A fitted model's guesses for real and hypothetical materials (not first-principles results)

Calculations on Ba3H3O8 (space group P21/c) with ML-r2SCAN yield an electronic permittivity by r2SCAN of 3.39.
Calculations on a neutral V_N center in Ti4ScN5 (space group I4/m) (N-rich chemical potentials) with ML-r2SCAN yield a defect formation energy of 3.37 eV.
With ML-r²SCAN+rVV10, we obtain for I4/mmm HfH2(101) on I4/mcm FeSn2(101) (remark: this method failed a lab check) a work of separation of 1.86 J/m².
With ML-r2SCAN, we obtain for NbHf5Ba5KO18 (space group Pmmm) (remark: without LO-TO splitting) a top optical phonon of 829 cm-1.
With ML-r2SCAN, we obtain for Hf3Zn2HIr3 (space group Pmma) a plasma frequency of 3.55 eV.
Calculations on P-4m2 AlGaAs2(100) [zincblende (110)] covered by Fd-3m Si(110) with ML-r²SCAN+rVV10 (remark: this method failed a lab check) yield a work of separation of 2.55 J/m².
Calculations on Hf4SAs (111) (space group P2/m) with ML-r²SCAN+rVV10 yield a work function of 3.82 eV.
Calculations on GaBaLa (space group P-1) with ML-r²SCAN+rVV10 yield an energy of formation of -0.40 eV/atom.
Calculations on monolayer HfSe2 on NbS2 with ML-r²SCAN+rVV10 with HSE06 band edges (remark: this method failed a lab check) yield an electron barrier of 1.19 eV.
With ML-r²SCAN+rVV10, we obtain for monolayer SnS2/Ti3C2Cl2 a unrelaxed work of separation of 0.23 J/m².
With an ML model of a learned potential, we obtain for melt-quenched amorphous tin-silicon-arsenic-selenium (47 at.% Sn, 19 at.% Si, 13 at.% As and 21 at.% Se) a density of 4.93 g/cm³.
Calculations on KBe4As3 (space group P4/mmm) with ML-GW (G0W0@r²SCAN) yield an estimated band gap of 1.65 eV.
Calculations on the Ce(111)/MgAl2O4(001) interface with ML-r²SCAN+rVV10 with HSE06 band edges yield an electron barrier of 2.01 eV.
Calculations on largely disordered SbZr on amorphous ZrO2 with 4.5 O/nm² between them with ML-r2SCAN (remark: a learned potential made the glass) yield a unrelaxed work of separation of 3.70 J/m².
Calculations on a R-3c Al2O3(0001)/Fd-3m Si(111) stack with ML-r²SCAN+rVV10 with HSE06 band edges yield a valence offset (film less substrate) of -3.84 eV.
Calculations on Sn2Ag2Ca (space group I4/mmm) with ML-r2SCAN yield a mean linear thermal expansion at 300 K of 18.6 ppm/K.
With ML-DD-RSH-CAM with spin-orbit coupling, we obtain for Mo3Ag2CaO12 (space group R-3) an estimated band gap of 2.91 eV.
With ML-r2SCAN, we obtain for Pb2Ti2N (10-12) (space group P-3m1) a work function of 3.95 eV.
Calculations on the (023) surface of SrCu3Si2 (space group Cmcm) with ML-RPBE yield an adsorption energy of O by RPBE of -1.24 eV.
Calculations on Pt2La3P4 (110) (space group C2/m) with ML-r2SCAN yield a work function of 3.38 eV.
Calculations on Nd3Si2Se8Br (space group P3) with ML-HSE06 yield an energy of formation of -1.49 eV/atom.
With ML-r²SCAN+rVV10 with HSE06 band edges, we obtain for the Fm-3m LaTe(100)/Pnma CaSc2O4(100) interface (remark: this method failed a lab check) an electron barrier of 1.10 eV.
With ML-r²SCAN with HSE06 band edges, we obtain for a Ni_Mg center in ZnMg2SeS2 (space group Cmc21) (remark: further charges may be stable) a transition level above valence band (0/-1) of 2.77 eV.
Calculations on Sr2CN2Cl2 (space group C2/m) with ML-r²SCAN+rVV10 yield a hole mass of 3.9 m_e.